formula	space group	theory	largest piezoelectric shear constant d [pC/N]
Zn2ScNbO6	R3	ML-DFT-r2SCAN	22.0
MgGeSe<sub>3</sub>	P2<sub>1</sub>2<sub>1</sub>2<sub>1</sub>	ML-DFT-r2SCAN	6.9
calcium hafnium oxide Ca<sub>4</sub>Hf<sub>4</sub>O<sub>11</sub>	Pm	ML-DFT-r2SCAN	6.1
Cd<sub>2</sub>TeS	I-42d	ML-r2SCAN+rVV10 and r2SCAN	8.5